ML estimates for real and hypothetical materials:

We ran ML-r2SCAN on the interface between SiSn and ZrO₂, with 2 O/nm² at the interface (remark: a learned potential made the glass; this method failed a lab check) and found that its WF_eff is 3.94 eV.